Output of a DFT surrogate for materials that may not exist (not first-principles results):

Q: What does ML-r2SCAN+rVV10 with HSE06 band edges give for monolayer WSi2N4 on Td-WTe2 (remark: this method failed a lab check)?
A: The Schottky barrier height for electrons is 1.6 eV.

Task: estimate the ML-r2SCAN result for amorphous 54SiO2–24.1La2O3–21.9Y2O3 (mol%) (remark: a learned potential made the glass).
Answer: ΔE_form -3.5 eV/atom

Q: What does ML-r2SCAN give for TiS on InGaP2(001)?
A: The areal energy density of the interface is 0.6 J/m2.

Task: estimate the ML-r2SCAN result for La and Cu on each other's sites in La2Cu5Al12 in R-3m (charge: 0).
Answer: total energy change on exchanging the positions of two nearby atoms 3.6 eV